Output of a DFT surrogate for real and hypothetical materials (not calculations).

ML-r²SCAN run on Nb14WGe (Cmmm) finished: reflectance at 650 nm = 63.6 %
ML-r²SCAN run on Ca2Ir2Sn (Immm) finished: reflectance at 650 nm = 46.0 %
ML-r²SCAN run on Y2InSb2Pd4Se (P4/nmm) finished: reflectance at 650 nm = 48.6 %
ML-r²SCAN run on Ta10W9C10 (I4/mmm) finished: reflectance at 650 nm = 56.4 %
ML-r²SCAN run on RuRh2Ga4 (I4/mmm) finished: reflectance at 650 nm = 55.2 %
ML-r²SCAN run on Hf3MnRh2 (P63/mmc) finished: reflectance at 650 nm = 52.7 %
ML-r²SCAN run on MoRh2La2 (C2/m) finished: reflectance at 650 nm = 55.5 %
ML-r²SCAN run on MnGaSi (P4/mmm) finished: reflectance at 650 nm = 40.4 %
ML-r²SCAN run on Ba3Ni2Zn7 (R-3m) finished: reflectance at 650 nm = 54.7 %
ML-r²SCAN run on ZrCoGe (P4/nmm) finished: reflectance at 650 nm = 50.5 %
ML-r²SCAN run on CaNi5Al4 (P4/mmm) finished: reflectance at 650 nm = 56.7 %
ML-r²SCAN run on LaNi2BiSb (P21/m) finished: reflectance at 650 nm = 47.1 %
ML-r2SCAN+rVV10 run on Sc6PTe3S2 (C2/m) finished: reflectance at 650 nm = 39.2 %
ML-r²SCAN run on Mg5In4Ga2 (Pbam) finished: reflectance at 650 nm = 83.7 %
ML-r2SCAN+U run on NiPtSe2 (R-3m) finished: reflectance at 650 nm = 56.2 %
ML-r²SCAN run on BaPdPt2 (R-3m) finished: reflectance at 650 nm = 58.1 %
ML-r²SCAN run on BaSr2CaPd (P4/mmm) finished: reflectance at 650 nm = 58.6 %
ML-r²SCAN run on In5Ni6Au (Immm) finished: reflectance at 650 nm = 48.8 %
ML-r2SCAN+U+rVV10 run on rubidium tetrachlorochromate(II) (I4/mmm) finished: reflectance at 650 nm = 5.0 %
ML-r²SCAN run on ScCrPd14 (P4/mmm) finished: reflectance at 650 nm = 67.1 %
ML-r²SCAN run on NbSIr2 (Cmcm) finished: reflectance at 650 nm = 52.2 %
ML-r²SCAN run on YFeO (P4/nmm) finished: reflectance at 650 nm = 43.1 %
ML-r²SCAN run on Mn2In6Fe9Cu3 (P-3m1) finished: reflectance at 650 nm = 54.3 %
ML-r²SCAN run on HfSc5GaTe5Mo3N5 (R-3m) finished: reflectance at 650 nm = 43.3 %